Machine-learning estimates, not calculations

Q: What does surrogate r²SCAN+rVV10 give for P63/mmc Tc(0001) grown on P4mm PbTiO3(100) (remark: this method failed a lab check: work of separation)?
A: The ideal work of separation (W_sep) is 2 J m-2.

Q: What does surrogate r²SCAN+rVV10 give for P213 PtAl(111) grown on Fd-3m Si(111) (remark: this method failed a lab check: work of separation)?
A: The ideal work of separation (W_sep) is 3.66 J m-2.

Q: What does surrogate r²SCAN+rVV10 give for P-3m1 PtSe2(0001) grown on I4/mmm Sr2ZnN2(001) (remark: this method failed a lab check: work of separation)?
A: The ideal work of separation (W_sep) is 0.68 J m-2.

Task: estimate the surrogate r²SCAN+rVV10 result for P4/nmm LiOH(001) grown on Ama2 Sr2SnS4(100).
Answer: ideal work of separation (W_sep) 0.44 J m-2